Machine-learning estimates for real and hypothetical materials (not first-principles results):

Calculations on Cl_{S} in CuKS [Pnma, #62] with ML-HSE06 (remark: further charges may be stable) yield a (-/0) thermodynamic transition level above the valence band edge of 2.1 eV. With ML-r²SCAN, we obtain for NbTi₂Ge₆ [C222, #21] a formation enthalpy of -0.4 eV/atom. Calculations on Zr_{Ca} in Ca₂SrO₃ [P3̄m1, #164] (under the most favorable growth conditions for the defect) with ML-r2SCAN with HSE06 band edges (remark: further charges may be stable) yield an E_form (E_F at midgap) of -1.9 eV. With ML-PBEsol, we obtain for YIrSi [P-3m1] an intrinsic resistivity at 300 K of 38 μΩ-cm. With ML-r²SCAN, we obtain for amorphous Si97Ta3 oxynitride with 26% N (remark: a learned potential made the glass) a predicted E_g including tail states of 3.0 eV. Calculations on Ba₄Zr₄Bi₄PRu [Cmc2₁, #36] with ML-r2SCAN+rVV10 yield a bulk modulus B of 45 GPa. Calculations on the (010) surface of VP₄O₁₂ [C2/m, #12] (from the bulk band edges) with ML-r2SCAN+U yield a valence band maximum below the vacuum level of 8.8 eV. Calculations on VSrRbO₄ [P1̄, #2] with ML-r²SCAN yield a shear modulus G of 22 GPa. With ML-r2SCAN with HSE06 band edges, we obtain for a VIr/In₂AsP(110) Schottky junction (remark: this method failed a lab check) a φ_Bn of -0.1 eV. With ML-r²SCAN, we obtain for InAgTlMg [F4̄3m, #216] a shear modulus G of 9 GPa. With ML-RPBE, we obtain for the (01-12) surface of Zr3InCN [P-3m1] an E_ads(N) from RPBE of -1.4 eV. Calculations on a Rh₃Se₈/Ge(110) Schottky junction with ML-r2SCAN with HSE06 band edges (remark: this method failed a lab check) yield a φ_Bn of 0.5 eV. With ML-r²SCAN, we obtain for Ni₂MnZr₆Ge₃ [C2/m, #12] an orientation-averaged linear expansion coefficient α(300 K) of 10 ppm/K. With ML-r2SCAN+rVV10 with HSE06 band edges, we obtain for Sc₂O₃(100) covered by WSe₂(0001), lattice match 2 a ΔE_v (WSe₂ relative to Sc₂O₃) of 1.7 eV. Calculations on the (013) surface of Al₄Au₂La [Pnma, #62] with ML-r²SCAN yield a vacuum work function of 3.9 eV. With ML-r²SCAN, we obtain for Sr2Al6O11 [Pnnm] an electron band mass of 0.4 mₑ. Calculations on the (013) surface of PbBaS₃ [Pnma, #62] with ML-RPBE yield an E_ads(H) from RPBE of -0.2 eV. With ML-r²SCAN, we obtain for a Sc₅Si₃/Si(100) Schottky junction, with In segregated at the interface an energy per unit interface area of 0.8 J/m2. With ML-r2SCAN with HSE06 band edges, we obtain for K_{Cr} in CrLiGeO₄ [P4₁22, #91] (under the most favorable growth conditions for the defect) (remark: further charges may be stable) an E_form (E_F at midgap) of 5.0 eV. Calculations on P63mc CdS(10-10) on Pnma CsPbBr3(010) with ML-r2SCAN+rVV10 (remark: this method failed a lab check) yield a work of separation per unit area of 0.5 J/m2. Calculations on F_{O} in AlLaO₃ [Cmcm, #63] (under the most favorable growth conditions for the defect) with ML-r2SCAN with HSE06 band edges (remark: further charges may be stable) yield an E_form (E_F at midgap) of -0.7 eV. With ML-r2SCAN+rVV10, we obtain for Ni₃Ge(100) grown on ScN(100) (remark: this method failed a lab check) a work of separation per unit area of 2.6 J/m2. Calculations on the (111) surface of ScBaKSeO₆ [P4₂/mmc, #131] with ML-r2SCAN+rVV10 yield a surface formation energy of 1.2 J/m2. With ML-HSE06, we obtain for Ag₄In₃B₂AsO₁₂ [Pmm2, #25] a high-frequency relative permittivity of 3.9. With an ML model of the study of a defect (r2SCAN, against HSE06's band edges), we obtain for Nb_{Mo} in Mo₂DyRbO₈ [P2/c, #13] (remark: further charges may be stable) a ΔE_f of the defect at midgap under optimal growth conditions for its formation of 1.8 eV. Calculations on a VAu₂/6H-SiC(0001) Schottky junction with ML-r2SCAN with HSE06 band edges (remark: this method failed a lab check) yield a φ_Bn of 1.4 eV. Calculations on non-crystalline 60.3TiO₂·28.2La₂O₃·11.5GeO₂ with ML-r2SCAN+rVV10 (remark: a learned potential made the glass) yield a ρ of 5.2 g/cm³. With ML-r2SCAN+rVV10, we obtain for amorphous In59Al41 oxide (remark: a learned potential made the glass) a modulus of elasticity of 119 GPa. Calculations on non-crystalline As₅₃Se₄₇ with ML-r2SCAN+rVV10 (remark: a learned potential made the glass) yield a ρ of 4.5 g/cm³. With ML-r²SCAN, we obtain for Pt₃Pb in contact with ZrO₂, with 7 interfacial O atoms per nm² (remark: a learned potential made the glass) an ideal work of separation with unrelaxed surfaces of 2.2 J/m2. With ML-r2SCAN+U, we obtain for TiCd₂O₄ [Pbam, #55] a formation enthalpy of -2.2 eV/atom. Calculations on SnAg₂VMn₃Cl₁₂ [R3̄, #148] with ML-r2SCAN+U+rVV10 yield a valence-band hole effective mass of 9 mₑ.